Estimated by a model fitted to DFT

Scandium at a silicon site beside calcium replacing a carbon atom in 4H-SiC (P63mc) was studied in ML-estimated HSE06 (remark: shallow levels aren't counted), where its -2/-3 thermodynamic level (from VBM) equals 3.08 eV. A nearest-neighbor pair of substitutional Al on the B sublattice and Ag at a B site in bulk hexagonal BN was studied in ML-HSE06, where its energy released by the reaction Ag_B(+1) + Al_B(0) → Ag_B–Al_B(+1) equals 0.76 eV. One Cu atom in an interstitial position next to Te at a site normally held by O in monoclinic HfO2 was studied in ML-HSE06, where its binding energy of the complex formed via Te_O(0) + Cu_i(+2) → Te_O–Cu_i(+2) equals 0.6 eV. Yttrium substituting for tin beside selenium on the oxygen site in cassiterite (SnO2) was studied in ML-predicted HSE06, where its binding energy (positive if they attract) (Se_O(+2) + Y_Sn(-1) → Se_O–Y_Sn(+1)) equals 1.29 eV. Within ML-predicted DFT-r2SCAN, interstitial vanadium diffusion in Ga$_{2}$O$_{3}$ (gallia) (C2/m, no. 12) (β-phase, q = +2) is found to have a migration barrier of 0.94 eV. The +4 state of diffusing Hf interstitials in ZnSe (zinc-blende) was studied in ML-predicted r2SCAN, where its migration barrier equals 1.78 eV. One Nb atom in place of a host Ge atom adjacent to the S_Ge substitutional defect in diamond-cubic Ge (Fd-3m) was studied in ML-predicted HSE06, where its binding energy, neutral complex from neutral partners equals 1.33 eV. Zr_int in charge state +3 in wurtzite GaN was studied in estimated r2SCAN, where its migration barrier equals 1.71 eV.